Approximate values from a learned model for possibly hypothetical materials (not first-principles results).

ML-DFT-r2SCAN run on Ca₃Os gate on a-SiO₂ (remark: a learned potential made the glass) finished: unrelaxed W_sep = 2.57 J/m^2
ML-r2SCAN+U run on FeO₈SrTi₃ (space group C2/m, monoclinic) finished: bulk modulus B0 = 112 GPa